Estimated by a model fitted to DFT

Q: What does ML-estimated r2SCAN+rVV10 give for β-Co(100) covered by V5Si3(100)?
A: The work per unit area to separate the interface into two free surfaces is 4.62 J/m².

Q: What does ML-estimated r2SCAN+rVV10 give for TiAl3(001) covered by YGe(001)?
A: The work per unit area to separate the interface into two free surfaces is 2.28 J/m².